Estimates, from a fitted model

Yes — the room-temperature ML-estimated band gap energy of Gd₂MnEuO₆ is 1.14 eV.